A fitted model's guesses for real and hypothetical materials.

Ca3HfRh4 [P4/mmm, no. 123] | ML-r2SCAN | longitudinal sound velocity: 4.39 km/s
LaCo2Ga [R-3m, no. 166] | ML-r2SCAN | longitudinal sound velocity: 4.16 km/s
LaZn3Ga [I4mm, no. 107] | ML-r2SCAN | longitudinal sound velocity: 4.50 km/s
MnAgZn3 [P21/m] | ML-r2SCAN | longitudinal sound velocity: 4.14 km/s
Mn2SiF8 [C2/m] | ML-r2SCAN+U | longitudinal sound velocity: 5.59 km/s
InZr4S8 [R-3m, no. 166] | ML-r2SCAN+rVV10 | longitudinal sound velocity: 4.02 km/s
Y2Pt3Si2 [Fm-3m, no. 225] | ML-r2SCAN | longitudinal sound velocity: 4.56 km/s
V6RhIr [Pm-3, no. 200] | ML-r2SCAN | longitudinal sound velocity: 6.69 km/s